Machine-learning estimates, not calculations

Ti3InN(100) on a Te(10-10) substrate; estimated r2SCAN+rVV10 (remark: this method failed a lab check: work of separation); work of separation: 2.81 J/m²
Ru(10-10) on a BaI2(001) substrate; estimated r2SCAN+rVV10 (remark: this method failed a lab check: work of separation); work of separation: 1.17 J/m²
cubic perovskite-structured KTaO3(110)/Co(0001) interface; estimated r2SCAN+rVV10 (remark: this method failed a lab check: a work of adhesion's change between two substrates); work of separation: 1.12 J/m²
Tm(0001) on a PdCoO2(0001) substrate; estimated r2SCAN+rVV10; work of separation: 6.32 J/m²